Estimated by a model fitted to DFT

Crystal & Space group & System & Method & Remark & Result \\
\hline
o-HfO2 & Pca21 & Cu–F complex (Cu_Hf–F_i) & ML-hybrid DFT (HSE06) & shallow levels aren't counted & (3−/4−) CTL above the VBM 3.06 eV \\
wurtzite ZnO & P63mc & As on O's site next to Na on Zn's site & estimated hybrid DFT (HSE06) & shallow levels aren't counted & (3+/2+) CTL above the VBM 0.84 eV \\
3C-SiC & F-43m & C on Si's site next to interstitial Cr & surrogate hybrid DFT (HSE06) & shallow levels aren't counted & (3+/2+) CTL above the VBM 0.4 eV \\
bixbyite In2O3 & - & Fe–N complex (Fe_In–N_O) & ML-hybrid DFT (HSE06) & shallow levels aren't counted & (3+/2+) CTL above the VBM 1.17 eV \\
α-Al2O3 & - & Sb–vacancy complex (Sb_Al–V_O) & ML-predicted hybrid DFT (HSE06) & shallow levels aren't counted & (−/2−) CTL above the VBM 6.67 eV \\
HfZrO4 & Pc & As–Zn complex (As_Hf–Zn_Hf), long-range-ordered alloy & ML-predicted hybrid DFT (HSE06) & shallow levels aren't counted & (−/3−) CTL above the VBM 3.72 eV \\
monoclinic ZrO2 & P21/c & In on Zr's site next to Sr on Zr's site & ML-estimated hybrid DFT (HSE06) & shallow levels aren't counted & (0/−) CTL above the VBM 0.74 eV \\
rutile SnO2 & P42/mnm & Cd on Sn's site next to N on O's site & estimated hybrid DFT (HSE06) & shallow levels aren't counted & (3+/2+) CTL above the VBM 1.11 eV \\